Formula & Space group & Functional & Formation energy per atom [eV/atom] \\
\hline
K2ThTe3 & Pnma & ML-r2SCAN+rVV10 & -1.43 \\
Ba6Ta2Cu3Pd3Au6 & P6_3/mmc & ML-DFT-r2SCAN & -0.45 \\
ordered AgSe0.5S0.5 & P2_1 & ML-r2SCAN+rVV10 & -0.06 \\
Ca8Mg3Mn3ZnNiC4 & P4/mmm & ML-DFT-r2SCAN & -0.10 \\
ordered ZrMg4.5Zn0.5 & P4/mmm & ML-DFT-r2SCAN & 0.00 \\
Mg3ZnTeSe3 & P3m1 & ML-DFT-HSE06 & -1.20 \\
IrAg6Zn2 & P4_2/mnm & ML-DFT-r2SCAN & 0.01 \\
RhNb9S20 & P63/m & ML-r2SCAN+rVV10 & -1.14 \\